{"formula": "MgInRhZn", "sg": "F-43m, No. 216", "xc": "ML-r2SCAN", "imaginary part of the interband dielectric function at 1 eV": 8.8}
{"formula": "Y2AgAu3", "sg": "P4mm", "xc": "ML-r2SCAN", "imaginary part of the interband dielectric function at 1 eV": 11.7}
{"formula": "Ti9In3Ni5Ag", "sg": "F-43m, No. 216", "xc": "ML-r2SCAN", "imaginary part of the interband dielectric function at 1 eV": 37.1}
{"formula": "Ca2VIr3Si4", "sg": "P-4m2", "xc": "ML-r2SCAN", "imaginary part of the interband dielectric function at 1 eV": 38.3}